# Output of a DFT surrogate (not first-principles results)

Na₂Pt(SeO₃)₂ [C2/m, monoclinic] | ML-r2SCAN+SOC | conduction-band spin splitting: 0.0 meV
NaRbCuAt₃ [P2₁/m, monoclinic] | ML-r2SCAN+SOC | conduction-band spin splitting: 0.0 meV